GaN with an amorphous BeNAl<sub>3</sub> overlayer was studied in ML-r2SCAN with hybrid band edges (remark: a learned potential made the glass; this method failed a lab check), where its electron barrier equals 1.05 eV. WSe<sub>2</sub> monolayer with an amorphous Sr<sub>0.6</sub>Zr<sub>0.4</sub>O<sub>1.4</sub> overlayer was studied in ML-r2SCAN with hybrid band edges (remark: a learned potential made the glass; this method failed a lab check), where its electron barrier equals 2.86 eV. Within ML-r2SCAN with hybrid band edges, MoS<sub>2</sub> monolayer with an amorphous Sr<sub>0.7</sub>Ti<sub>0.3</sub>O<sub>2</sub> overlayer (remark: a learned potential made the glass; this method failed a lab check) is found to have an electron barrier of 3.29 eV. GaN with an amorphous Y<sub>0.7</sub>Hf<sub>0.3</sub>O<sub>1.65</sub> overlayer was studied in ML-r2SCAN with hybrid band edges (remark: a learned potential made the glass; this method failed a lab check), where its electron barrier equals 1.56 eV. AlGaAs<sub>2</sub> with an amorphous ZrO<sub>1.45</sub>N<sub>0.36</sub> overlayer was studied in ML-r2SCAN with hybrid band edges (remark: a learned potential made the glass; this method failed a lab check), where its electron barrier equals 0.41 eV. GaN with an amorphous Sc<sub>0.7</sub>Sn<sub>0.3</sub>O<sub>1.65</sub> overlayer was studied in ML-r2SCAN with hybrid band edges (remark: a learned potential made the glass; this method failed a lab check), where its electron barrier equals 0.60 eV. Ge with an amorphous Sm<sub>0.9</sub>Al<sub>0.1</sub>O<sub>1.5</sub> overlayer was studied in ML-r2SCAN with hybrid band edges (remark: a learned potential made the glass; this method failed a lab check; 4f levels left out), where its electron barrier equals 2.50 eV. Within ML-r2SCAN with hybrid band edges, amorphous Ge0.9Ca0.1O1.9 on Si (remark: a learned potential made the glass; this method failed a lab check) is found to have an electron barrier of 0.53 eV. amorphous Ta0.9Ge0.1O2.45 on GaSb was studied in ML-r2SCAN with hybrid band edges (remark: a learned potential made the glass; this method failed a lab check), where its electron barrier equals 1.32 eV. Within ML-r2SCAN with hybrid band edges, Ge with an amorphous Zr<sub>0.6</sub>Ta<sub>0.4</sub>O<sub>2.2</sub> overlayer (remark: a learned potential made the glass; this method failed a lab check) is found to have an electron barrier of 1.92 eV. Within ML-r2SCAN with hybrid band edges, 4H-SiC with an amorphous Y<sub>0.7</sub>Sn<sub>0.3</sub>I<sub>2</sub> overlayer (remark: a learned potential made the glass; this method failed a lab check) is found to have an electron barrier of 0.75 eV. Within ML-r2SCAN with hybrid band edges, WS<sub>2</sub> monolayer with an amorphous Ti<sub>0.6</sub>Al<sub>0.4</sub>O<sub>1.8</sub> overlayer (remark: a learned potential made the glass; this method failed a lab check) is found to have an electron barrier of 0.45 eV. GaAs with an amorphous Tm<sub>2</sub>O<sub>3</sub> overlayer was studied in ML-r2SCAN with hybrid band edges (remark: a learned potential made the glass; this method failed a lab check; 4f levels left out), where its electron barrier equals 1.83 eV. Within ML-r2SCAN with hybrid band edges, WSe<sub>2</sub> monolayer with an amorphous B<sub>0.7</sub>Si<sub>0.3</sub>ON<sub>0.43</sub> overlayer (remark: a learned potential made the glass; this method failed a lab check) is found to have an electron barrier of 2.40 eV. GaN with an amorphous Al<sub>0.8</sub>La<sub>0.2</sub>O<sub>0.33</sub>N<sub>0.78</sub> overlayer was studied in ML-r2SCAN with hybrid band edges (remark: a learned potential made the glass; this method failed a lab check), where its electron barrier equals 1.19 eV. Within ML-r2SCAN with hybrid band edges, Ge with an amorphous Hf<sub>0.7</sub>Al<sub>0.3</sub>O<sub>1.13</sub>N<sub>0.48</sub> overlayer (remark: a learned potential made the glass; this method failed a lab check) is found to have an electron barrier of 2.09 eV. Within ML-r2SCAN with hybrid band edges, GaAs with an amorphous Zr<sub>0.6</sub>Al<sub>0.4</sub>O<sub>1.8</sub> overlayer (remark: a learned potential made the glass; this method failed a lab check) is found to have an electron barrier of 1.86 eV. Within ML-r2SCAN with hybrid band edges, MoS<sub>2</sub> monolayer with an amorphous Hf<sub>0.9</sub>Al<sub>0.1</sub>O<sub>1.95</sub> overlayer (remark: a learned potential made the glass; this method failed a lab check) is found to have an electron barrier of 2.35 eV. Si<sub>3</sub>Ge with an amorphous Sc<sub>0.9</sub>Sr<sub>0.1</sub>O<sub>1.45</sub> overlayer was studied in ML-r2SCAN with hybrid band edges (remark: a learned potential made the glass; this method failed a lab check), where its electron barrier equals 1.90 eV. Within ML-r2SCAN with hybrid band edges, 4H-SiC with an amorphous VO<sub>1.52</sub>N<sub>0.65</sub> overlayer (remark: a learned potential made the glass; this method failed a lab check) is found to have an electron barrier of -0.63 eV. amorphous B2Ti2O7 on Si was studied in ML-r2SCAN with hybrid band edges (remark: a learned potential made the glass; this method failed a lab check), where its electron barrier equals 0.65 eV. Within ML-r2SCAN with hybrid band edges, amorphous Ge0.8Y0.2O1.9 on GaN (remark: a learned potential made the glass; this method failed a lab check) is found to have an electron barrier of 1.09 eV. InSb with an amorphous Al<sub>0.8</sub>Tm<sub>0.2</sub>O<sub>1.5</sub> overlayer was studied in ML-r2SCAN with hybrid band edges (remark: a learned potential made the glass; this method failed a lab check; 4f levels left out), where its electron barrier equals 3.38 eV. InGaAs<sub>2</sub> with an amorphous B<sub>0.9</sub>Ta<sub>0.1</sub>O<sub>1.6</sub> overlayer was studied in ML-r2SCAN with hybrid band edges (remark: a learned potential made the glass; this method failed a lab check), where its electron barrier equals 3.81 eV.